ML estimates for possibly hypothetical materials (not simulated directly)

Q: What does ML-r2SCAN meta-GGA give for ScO(NO3) (space group I4/m) (remark: without LO-TO splitting)?
A: The highest-frequency Γ mode without LO–TO splitting is 1660 cm-1.

Q: What does ML-r²SCAN+rVV10 give for the (001) surface of Li3InSe2Br2 (space group P-4m2)?
A: The surface energy is 0.3 J m-2.